Properties predicted by machine learning.

ML-r²SCAN+rVV10 gives amorphous Al-Si-Zr-Ti-O (cation ratio Al:Si:Zr:Ti = 50:23:21:6) (remark: a learned potential made the glass) a formation energy of -3.24 eV atom⁻¹. ML-r2SCAN predicts that amorphous Ni43Mg35P22 (remark: a learned potential made the glass) has a formation energy of -0.40 eV atom⁻¹. ML-r2SCAN gives Fe-P-Si-As glass (14 at.% P, 8 at.% Si and 4 at.% As, balance Fe) (remark: a learned potential made the glass) a formation energy of -0.11 eV atom⁻¹. ML-r²SCAN+rVV10 gives amorphous Hf-Ta-Al-Ti-O (cation ratio Hf:Ta:Al:Ti = 54:34:7:5) (remark: a learned potential made the glass) a formation energy of -3.42 eV atom⁻¹. ML-r²SCAN+rVV10 gives amorphous Zr-Ta-Ti-O (cation ratio Zr:Ta:Ti = 55:34:11) (remark: a learned potential made the glass) a formation energy of -3.40 eV atom⁻¹. ML-r2SCAN gives Co-Ti-Fe glass (22 at.% Ti and 10 at.% Fe, balance Co) (remark: a learned potential made the glass) a formation energy of -0.05 eV atom⁻¹. ML-r²SCAN+rVV10 gives amorphous Sb-Se-Te (32 at.% Se and 29 at.% Te, balance Sb) (remark: a learned potential made the glass) a formation energy of -0.10 eV atom⁻¹. ML-r²SCAN+rVV10 gives amorphous Hf26.6Y8.6Mg7.7O24N33.1 (remark: a learned potential made the glass) a formation energy of -2.45 eV atom⁻¹.